Estimates for ideal, clean interfaces

estimated r2SCAN+rVV10 gives CrB-type tantalum monoboride (111) on orthorhombic K₂PtS₂(011) (remark: this method failed a lab check: work of separation) an interfacial work of separation of 0.94 J m⁻². estimated r2SCAN+rVV10 predicts that Im-3m Ta(110) on P4/nmm PrSF(001) (remark: this method failed a lab check: work of separation) has an interfacial work of separation of 2.27 J m⁻². estimated r2SCAN+rVV10 predicts that fcc palladium(111) on gallium selenide (0001) (P6₃/mmc) (remark: this method failed a lab check: work of separation) has an interfacial work of separation of 1.04 J m⁻². estimated r2SCAN+rVV10 gives P-3m1 ZrS2(0001) on Fd-3m Ge(111) an interfacial work of separation of 0.62 J m⁻². estimated r2SCAN+rVV10 gives C40 tantalum digermanide (10-10) on trigonal titanium ditelluride (0001) an interfacial work of separation of 1.13 J m⁻². estimated r2SCAN+rVV10 predicts that Pm-3m TbHg(111) on Fm-3m Co2FeAl(111) has an interfacial work of separation of 3.43 J m⁻². estimated r2SCAN+rVV10 gives Fm-3m LaBi(100) on P4/nmm LaOCl(001) (remark: this method failed a lab check: work of separation) an interfacial work of separation of 0.31 J m⁻². estimated r2SCAN+rVV10 predicts that I4/mcm Ni2B(101) on Im-3m Li(110) has an interfacial work of separation of 2.76 J m⁻². estimated r2SCAN+rVV10 predicts that strontium(001) on top of anti-anatase-type dimolybdenum nitride (001) (remark: this method has passed no lab check, and failed one on pairs that react) has an interfacial work of separation of 1.62 J m⁻². estimated r2SCAN+rVV10 predicts that L12 NbIr₃(111) on hexagonal dysprosium(0001) has an interfacial work of separation of 4.24 J m⁻². estimated r2SCAN+rVV10 predicts that tetragonal Ta₂Se(001) on rutile iridium oxide (110) has an interfacial work of separation of 0.73 J m⁻². estimated r2SCAN+rVV10 gives C2/m Ga2O3(100) on P42/mnm SnO2(100) an interfacial work of separation of 0.41 J m⁻². estimated r2SCAN+rVV10 predicts that hexagonal tungsten carbide (10-10) on monoclinic bismuth oxide (010) (remark: this method failed a lab check: work of separation) has an interfacial work of separation of 0.92 J m⁻². estimated r2SCAN+rVV10 gives bcc niobium(110) on anti-ThCr2Si2-type Gd₂BiO₂(103) an interfacial work of separation of 2.62 J m⁻². estimated r2SCAN+rVV10 predicts that Pnma PdGe(011) on I4/mcm Ir3Si(001) has an interfacial work of separation of 3.3 J m⁻². estimated r2SCAN+rVV10 gives RuAl(110) on LaB6(111) (calcium hexaboride structure) (remark: this method has passed no lab check, and failed one on pairs that react) an interfacial work of separation of 2.6 J m⁻². estimated r2SCAN+rVV10 gives orthorhombic palladium monogermanide (101) on tetragonal dicobalt boride (110) an interfacial work of separation of 4.21 J m⁻². estimated r2SCAN+rVV10 gives Fm-3m NbC(100) on I-42d ZnSiAs2(100) (remark: this method failed a lab check: work of separation) an interfacial work of separation of 0.68 J m⁻². estimated r2SCAN+rVV10 gives monoclinic Ti₈Se₃(001) on bcc sodium(110) an interfacial work of separation of 0.97 J m⁻². estimated r2SCAN+rVV10 gives P63/mmc Sr(0001) on P4/nmm BiOF(001) (remark: this method failed a lab check: work of separation) an interfacial work of separation of 0.95 J m⁻². estimated r2SCAN+rVV10 gives hexagonal LaCu₂(10-10) on orthorhombic TaNi₃(010) an interfacial work of separation of 3.74 J m⁻². estimated r2SCAN+rVV10 predicts that sulvanite-type copper vanadium selenide (100) on orthorhombic perovskite sodium magnesium fluoride (101) has an interfacial work of separation of 0.63 J m⁻². estimated r2SCAN+rVV10 predicts that cubic cesium fluoride (100) on tetragonal strontium disulfide (001) has an interfacial work of separation of 0.21 J m⁻². estimated r2SCAN+rVV10 gives Pm-3m SrMg(110) on I-4 Zr3Te(110) an interfacial work of separation of 1.95 J m⁻².